Crystal, Space group, Theory, Result
tetragonal GaIn₂Rh, "P4/mmm, No. 123", ML-r2SCAN, R(650 nm) 59 %
orthorhombic Ca₇F₂₀Sb₂, "Imm2, No. 44", ML-HSE06, predicted Eg (with SOC) 6.1 eV